| Formula | Functional | Remark | Electron barrier [eV] |
|---|---|---|---|
| Nb2CS2/monolayer SnSe contact | ML-r2SCAN+rVV10 with HSE06 band edges | this method failed a lab check | 1.57 |
| Sb (0001)/monolayer SnSe2 contact | ML-r2SCAN+rVV10 with HSE06 band edges | this method failed a lab check | 0.13 |
| RhTe2/monolayer SnO contact | ML-r2SCAN+rVV10 with HSE06 band edges | this method failed a lab check | 2.22 |
| Os (0001)/monolayer PdS2 contact | ML-r2SCAN+rVV10 with HSE06 band edges | this method failed a lab check | 0.80 |
| HfSiS/monolayer SnS2 contact | ML-r2SCAN+rVV10 with HSE06 band edges | this method failed a lab check | 0.25 |
| PtTe/monolayer SnSe contact | ML-r2SCAN+rVV10 with HSE06 band edges | this method failed a lab check | 1.23 |
| Ga (010)/monolayer PtS2 contact | ML-r2SCAN+rVV10 with HSE06 band edges | this method failed a lab check | 0.99 |
| monolayer BiOBr on NiSi2(111) | ML-r2SCAN+rVV10 with HSE06 band edges | this method failed a lab check | -0.22 |
| ZrTe2/monolayer PtSe2 contact | ML-r2SCAN+rVV10 with HSE06 band edges | this method failed a lab check | 0.90 |
| Cd (0001)/monolayer MoS2 contact | ML-r2SCAN+rVV10 with HSE06 band edges | this method failed a lab check | 0.23 |
| Cd (10-10)/monolayer PtSe2 contact | ML-r2SCAN+rVV10 with HSE06 band edges | this method failed a lab check | 0.68 |
| monolayer BiOBr on Ni(100) | ML-r2SCAN+rVV10 with HSE06 band edges | this method failed a lab check | -0.50 |